Rough figures, taken from calculations and perturbed at random.

For the CBO (Sb2AsS2 relative to BaMg2Bi2) of C2/m Sb2AsS2(20-1) on P-3m1 BaMg2Bi2(10-11), approximate r²SCAN+rVV10 with HSE06 band edges yields about -0.87 eV.
System: Mo2N deposited on Ge(111) (remark: this method failed its lab check); functional: approximate r²SCAN with HSE06 band edges; electron Schottky barrier: about 0.35 eV.
Here the lowest total energy found for defects 4.5 Å apart minus that of the nearest pair in the +1 charge state for a defect pair of Al incorporated on the Y sublattice and F incorporated on the O sublattice (AlY–FO) in C-type yttrium(III) oxide is given by approximate r²SCAN as about 0.34 eV.
Approximate r²SCAN puts the 3D migration energy E_m (upper bound) for interstitial Br (Br_i) diffusion in zinc(II) oxide (q=+1) (remark: In r2SCAN a form with the displaced host atom further from the guest, or the host further rearranged, lies up to 0.2 eV below the lowest compact form) at about 0.96 eV.
The binding energy E_b (Mg_Ga[-1] + S_P[+1] ⇌ (Mg_Ga–S_P)[0], positive if bound) for a defect pair of Mg incorporated on the Ga sublattice and S incorporated on the P sublattice (MgGa–SP) in gallium(III) phosphide, according to approximate r²SCAN, is 0.24 eV.
If approximate HSE is used for Si on Hf's site next to Ta on Hf's site in HfO2 (Pca21), the resulting binding energy E_b (neutral pair from neutral constituents, positive if bound) is -0.03 eV.
For a defect pair of Al incorporated on the Zr sublattice and Ta incorporated on the Zr sublattice (AlZr–TaZr) in baddeleyite (zirconium oxide) (remark: at or just beyond a band edge in HSE06), the (-1/-2) CTL below the CBM expected from approximate PBE0 is about 0.5 eV.
Density functional theory with approximate HSE puts the barrier to long-range migration in three dimensions for C migration by the interstitial mechanism in Al2O3 (R-3c, corundum, charge -2) at 2.10 eV.
The approximate HSE functional places the (+5/+4) CTL below the CBM for a defect pair of Ca incorporated on the Hf sublattice and N incorporated on the O sublattice (CaHf–NO) in m-hafnium dioxide (remark: the host may rearrange around Ca_Hf–N_O(+5); Ca_Hf–N_O(+5) may not be converged; the host may rearrange around Ca_Hf–N_O(+4); Ca_Hf–N_O(+4) may not be converged) at 5.45 eV.
Property: acceptor ionization energy (0/-1); system: a defect pair of Ga incorporated on the Al sublattice and an O vacancy defect (GaAl–VO) in θ-aluminium oxide; approximate r²SCAN value: about 5.96 eV.
The dopant segregation energy referenced to the bulk for substitutional As on Si site 1 (1 Ti and 3 Si neighbors) in the film of the amorphous Ti0.50Si0.50/Si contact (sample 10), according to approximate HSE06 with spin–orbit coupling, is -0.8 eV.
Our approximate r²SCAN+rVV10 with HSE06 band edges estimate of the CBO (Ar relative to AgCl) for cubic AgCl(100) with a cubic Ar(100) overlayer is about 3.22 eV.
Approximate r²SCAN puts the barrier to long-range migration in three dimensions for Ti migration by the interstitial mechanism in ZnSe (F-43m, zinc-blende, charge +2, unpaired electrons: 2) (remark: The search reached its limit of time before it had tried every likely hop, so a lower path is likelier than usual) at 1.54 eV.
